Rough figures, taken from calculations and perturbed at random

bixbyite Y2O3, Zr occupying one Y site next to interstitial H | approximate HSE06 | complex binding energy with E_F at the host's own trapped hole's level -0.23 eV
HfZrO4 in Pc, W-on-Hf substitution in the first coordination shell of a single Hf vacancy, an ordered alloy | approximate HSE06 (remark: W_Hf–v_Hf(-5) may not be converged; some electrons of W_Hf–v_Hf(-7) may be the host's own; W_Hf–v_Hf(-7) may not be converged; W_Hf–v_Hf can rearrange into a lower defect; a level of W_Hf–v_Hf may be missing) | thermodynamic -5/-7 level above the valence band 5.86 eV
bixbyite In2O3, Mg on In's site next to Ti on In's site | approximate HSE06 (remark: the host may rearrange around Mg_In–Ti_In(+2)) | thermodynamic charge transition level (+2/+1) from the valence band 0.3 eV
molybdenite (MoS2) in P63/mmc, Ta on Mo's site next to a vacancy of Mo | approximate HSE06 | binding energy evaluated at mid-gap -0.19 eV
h-BN, B occupying one N site paired with interstitial H at nearest-neighbour distance | approximate HSE06 | association energy for B_N(0) + H_i(+1) → B_N–H_i(+1) 0.48 eV
4H-SiC in P63mc, Si at a site normally held by C with one N atom in an interstitial position as its nearest neighbour | approximate HSE06 (remark: Si_C–N_i(+3) can rearrange into a lower defect; Si_C–N_i can rearrange into a lower defect) | location of ε(+3/+1) above the valence band edge 0.79 eV
beta-Ga2O3 in C2/m, N substituting for O | approximate HSE06 | transition level for 0/-1 relative to the VBM 1.95 eV
BAs in F-43m, P_As-V_As pair carrying total charge -1, zinc-blende, unpaired electrons: 2 | approximate r2SCAN (remark: In r2SCAN the search met a form with two or more host atoms on other elements' sites, 4.1 eV under the path's top) | migration barrier (in all three dimensions) 6.02 eV
sapphire (Al2O3), Ca on Al's site next to Hf on Al's site | approximate HSE06 | binding energy (positive if they attract) (Ca_Al(-1) + Hf_Al(0) → Ca_Al–Hf_Al(-1)) 0.65 eV
baddeleyite-type HfO2, C-on-O substitution and an interstitial Cu atom side by side | approximate HSE06 (remark: the host may rearrange around C_O–Cu_i(-3); a level of C_O–Cu_i may be missing) | energy of the -1/-3 transition above the valence band top 5.57 eV
rutile TiO2, O monovacancy as a nearest neighbour of an extra H atom between lattice sites | approximate HSE06 (remark: sensitive to the host's soft mode; the atom fills the vacancy) | neutral binding energy 0.05 eV
HfSiO4 in I41/amd, N substituting for O and one B atom in place of a host Si atom on neighbouring sites | approximate HSE06 (remark: B_Si–N_O(+4) has rearranged away from the named sites) | reaction energy gain for B_Si(0) + N_O(+4) → B_Si–N_O(+4) 4.39 eV